compound & space group & case & theory & remark & defect formation energy at the valence band maximum (q = 0) [eV] \\
\hline
triclinic KCuAl$_2$O$_4$ & P-1 & vacancy on the copper sublattice (VCu), growth conditions giving the lowest defect formation energy & ML-r2SCAN with HSE06 band edges & further charges may be stable & 1.43 \\
HfSiO4 & P3121 & B on O's site, in the growth that favours it most & ML-r2SCAN with HSE06 band edges & further charges may be stable & 4.51 \\
CrHg2InS4 & Pmn21 & In on Hg's site, in the growth that favours it most & ML-r2SCAN with HSE06 band edges & further charges may be stable & 0.53 \\
Rb2PtCl6 & Fm-3m & Er on Pt's site, in the growth that favours it most & ML-r2SCAN+rVV10 with HSE06 band edges & further charges may be stable & 2.07 \\